# Learned estimates of DFT results (not simulated directly)

formula & symmetry & system & theory & remark & result \\
\hline
Ir2Al11 & I-43m & Ir and Al on each other's sites, charge: 0 & ML-DFT (r2SCAN) & - & energy required to interchange two atoms on nearby lattice sites 1.9 eV \\
Mn₃Ga & No. 194 & (0001) face & ML-DFT (r2SCAN) & - & r²SCAN adsorption energy of CH₃ 0.3 eV \\
a-SiO₂/(Ce,In)O_x/a-HfO₂ (Ce:In = 75:25 in the interlayer) & - & - & ML-DFT (r2SCAN) & a learned potential made the glass; this method failed a lab check; the HfO2 is largely crystalline & V_t shift -0.42 V \\
CuNiHfO₄ & No. 7 & Ni diffusion via vacancies, ion charge: 1, path: the easiest & ML-r2SCAN+U on a learned potential's paths & - & activation barrier for hopping 1.5 eV \\